Approximate values from a learned model for possibly hypothetical materials (not simulated directly).

Calculations on Mg on Cu's site in CuInS2 (P-4m2) (in the growth that favours it most) with ML-r2SCAN with HSE06 band edges (remark: further charges may be stable) yield a defect formation energy E^f for a mid-gap Fermi level of 0.0 eV.
Calculations on a vacant oxygen site in trigonal calcium metaphosphate (P-31m) (in the growth that favours it most) with ML-r2SCAN with HSE06 band edges (remark: further charges may be stable) yield a defect formation energy E^f for a mid-gap Fermi level of 2.3 eV.
Calculations on an interstitial hydrogen atom in rhombohedral NaScCu₂SiS₅ (R-3m) with an ML model of the study of a defect (r2SCAN+rVV10, against HSE06's band edges) (remark: further charges may be stable) yield a defect formation energy for a midgap Fermi level, minimized over the allowed atomic chemical potentials of 1.6 eV.
Calculations on an interstitial hydrogen atom in tetragonal CuInSnSe₄ (I-4) with an ML model of the study of a defect (r2SCAN, against HSE06's band edges) (remark: further charges may be stable) yield a defect formation energy for a midgap Fermi level, minimized over the allowed atomic chemical potentials of 1.2 eV.